A fitted model's guesses for materials that may not exist (not simulated directly).

ML-HSE06 + spin-orbit coupling run on In0.5Al0.375Ga0.125As0.125P0.875/In0.3125Al0.6875As0.25P0.75 heterostructure, coherently strained to (001)-oriented InP (remark: this method failed a lab check) finished: valence-band offset (first layer minus the second layer) = 0.02 eV
ML-r2SCAN+rVV10 run on amorphous Al0.36Hf0.36Si0.17Zr0.11Ox (remark: a learned potential made the glass) finished: density = 5.81 g/cc
ML-r2SCAN+rVV10 run on iridium ditelluride/MoSi2N4 monolayer finished: unrelaxed separation energy per unit area = 0.29 J/m2
ML-DFT-r2SCAN run on SnPtMnO6 (P-31c) finished: bulk modulus B0 = 212 GPa
ML-DFT-HSE06 run on Mg2LaPN4(1 0 0) surface (I-42m), from the bulk band edges finished: ionisation energy = 5.79 eV
ML-r2SCAN+rVV10 run on two-layer POCl (remark: this method failed a lab check) finished: work of adhesion (Wad) = 0.158 J/m2
ML-DFT-r2SCAN run on amorphous Fe–Co–K–Si (57 at.% Fe, 17 at.% Co, 12 at.% K and 14 at.% Si) (remark: a learned potential made the glass) finished: energy of formation ΔEf = 0.08 eV atom⁻¹
ML-DFT-HSE06 run on Sr3B2Se6 (C2/m) finished: estimated bandgap = 2.48 eV
ML-DFT-r2SCAN run on MgIn2Ru15 (P-1) finished: average linear thermal expansion coefficient at 300 K = 8.0 ppm/°C
ML-DFT-r2SCAN run on IrCoCr2 (P4/mmm), Va_{Cr}× center, Cr-rich finished: formation energy = 2.26 eV
ML-r2SCAN with HSE06's shift run on amorphous HfTiLaOx (Hf:Ti:La = 82:9:9) (remark: a learned potential made the glass; this method failed a lab check) finished: estimated Tauc optical gap = 4.51 eV
ML-r2SCAN+rVV10 with HSE06 band edges run on cubic barium fluoride (111)/orthorhombic SrGd2O4(001) interface (remark: 4f levels left out) finished: valence-band offset (film minus the substrate) = -3.33 eV